None of the values below was calculated or measured; each is a machine-learned estimate of what the named method would yield. Some random noise has been added.

Here the work of adhesion (energy per area to part the interface into relaxed surfaces, leaving the impurity where the energy is lower) for the interface between Bi(0001) and In2O3(110) (bixbyite structure) containing a sheet density of 8.3e14 zirconium atoms per cm² (remark: this method failed a lab check: a work of adhesion's change between two substrates) is given by surrogate r2SCAN+rVV10 as 1.6 J m⁻².
For the relaxed separation work (lower of the values for leaving the impurity on the film or on the substrate) for the Mg(0001)/CaF2(111) (fluorite type) stack with carbon at a dose of 1.0e15 cm^-2 between the layers (remark: not checked against measurements), the surrogate r2SCAN value is 0.7 J m⁻².
The surrogate r2SCAN result for the relaxed work of adhesion of the In(101)/B-ended Mo2B(001) (CuAl2 type) interface after the addition of carbon at 1.10 monolayer coverage (remark: not checked against measurements) is 0.8 J m⁻².
For a system consisting of the Zr(0001)/Sc2O3(110) (bixbyite type) interface after the addition of sulfur at an areal density of 12.5 nm^-2 (remark: not checked against measurements), the surrogate r2SCAN relaxed separation work (lower of the values for leaving the impurity on the film or on the substrate) is 0.4 J m⁻².
Going by surrogate r2SCAN+rVV10, the impurity-modified work of separation for Ru(0001) on Zr-ended CaZrO3(010) (orthorhombic perovskite type) with 1.0e15 carbon atoms per square centimetre between them (remark: this method failed a lab check: a work of adhesion's change between two substrates) should be 1.9 J m⁻².
Using surrogate r2SCAN, we find that the work of separation (relaxed, with the impurity staying on whichever surface gives the lower energy) for the Y(0001)/Ta-ended Ta2B(001) (CuAl2 type) junction incorporating carbon at a dose of 3.7e14 cm^-2 (remark: not checked against measurements) is 3.2 J m⁻².
For a film of Ce(111) on PtCoO2(11-20) (delafossite type) with hydrogen at a coverage of 0.44 ML at the interface (remark: not checked against measurements), surrogate r2SCAN gives the film-substrate work of separation (including relaxation, with the impurity remaining on the surface where it is more stable) as 4.7 J m⁻².
For the Al(111)/Si3N4(10-10) (β-silicon nitride structure) junction incorporating nitrogen at 10.2 atoms per nm² (remark: this method failed its lab check), the surrogate r2SCAN+rVV10 relaxed separation work (lower of the values for leaving the impurity on the film or on the substrate) is 2.67 J m⁻².
[surrogate r2SCAN] The relaxed work of separation for a film of Cd(0001) on RhSi(001) (FeSi type) with boron at a coverage of 1.00 ML at the interface (remark: not checked against measurements) is about 0.5 J m⁻².
Result for Ir(111) deposited over manganese at a dose of 6.0e14 cm^-2 on OsB2(110) (ruthenium diboride type) (remark: not checked against measurements), surrogate r2SCAN level, work of adhesion (energy per area to part the interface into relaxed surfaces, leaving the impurity where the energy is lower): about 3.5 J m⁻².
Based on surrogate r2SCAN, the separation energy per unit area (after relaxation, impurity kept on the side that minimizes the energy) for Co(0001)/In2O3(01-12) (corundum structure) with 11.8 atoms/nm² of hydrogen between film and substrate (remark: not checked against measurements) is estimated at 1.0 J m⁻².
The surrogate r2SCAN+rVV10 relaxed adhesion energy (work per area to split the interface, minimized over which surface keeps the impurity) for the Ag(001)/WO2(111) (tugarinovite type) boundary decorated with 8.2 atoms of boron per square nanometre (remark: this method has passed no lab check, and failed one on pairs that react) is 1.34 J m⁻².
The table lists the surrogate r2SCAN work of adhesion (energy per area to part the interface into relaxed surfaces, leaving the impurity where the energy is lower) for NiAl(110)/HfSi2(101) (C49 type) with 6.7 atoms of fluorine per square nanometre between film and substrate (remark: not checked against measurements) as 1.0 J m⁻².
With surrogate r2SCAN, the interfacial work of separation for a film of Ru(0001) on MoO3(100) (molybdite type) with 8.7 atoms/nm² of silicon at the interface (remark: not checked against measurements) is about 1.78 J m⁻².
If surrogate r2SCAN+rVV10 is used for the interface between Pd(111) and La2O3(0001) (A-type sesquioxide type) containing 5.6 atoms/nm² of carbon (remark: this method failed a lab check: a work of adhesion's change between two substrates), the resulting relaxed work of separation (cost per unit area of detaching the film, with the impurity on the more favourable face) is 1.84 J m⁻².
If you need the work of separation (relaxed separated slabs minus the joined interface, per unit area, with the impurity on its preferred side) for an interface holding 3.5 atoms of magnesium per square nanometre between Ti(0001) and Ga-ended Ti2GaC(0001) (211 MAX type) (remark: this method has passed no lab check, and failed one on pairs that react), surrogate r2SCAN+rVV10 gives about 3.1 J m⁻².
The work of separation (relaxed separated slabs minus the joined interface, per unit area, with the impurity on its preferred side) for the Tl(0001)/Mo2C(110) (ζ-Fe2N type) boundary decorated with oxygen at 0.27 monolayer coverage (remark: this method has passed no lab check, and failed one on pairs that react), according to surrogate r2SCAN+rVV10, is 1.6 J m⁻².
